compound & space group & system & method & remark & result \\
\hline
interface between La(001) and Ti-terminated Ti$_{5}$Si$_{3}$(0001) (Mn5Si3 type) & - & - & ML-r2SCAN+rVV10 & this method failed a lab check & work of separation 2.39 J/m² \\
interface between Cu(001) and Ti-terminated CaTiO$_{3}$(010) (orthorhombic perovskite type) & - & - & ML-r2SCAN+rVV10 with HSE06 band edges & - & electron barrier 0.37 eV \\
Sr2BAs & Cmcm & - & ML-r²SCAN & - & shear modulus 24.4 GPa \\
monoclinic KGaMoO$_{3}$ & Cm & potassium interstitial & ML-HSE06 & further charges may be stable & transition level above valence band (+1/0) 2.17 eV \\
trigonal In$_{2}$UO$_{6}$ & P321 & - & ML-r²SCAN & - & predicted band gap 2.18 eV \\
trigonal K$_{3}$LaAg$_{4}$Te$_{5}$ & P-31m & - & ML-r2SCAN+rVV10 & without LO-TO splitting & highest zone-center phonon frequency 156 cm-1 \\
antifluorite Ca$_{2}$Ge & - & $\mathrm{V_{Ca}}$ migration, ion charge: 2, path: the easiest & ML-HSE06 on a learned potential's paths & - & migration barrier 0.50 eV \\
Tb4Rh7As6 & Im-3m & (111) surface & an ML model of the study of adsorption in HSE06 (starting from r2SCAN's structures) & - & adsorption energy of C by HSE06 2.98 eV \\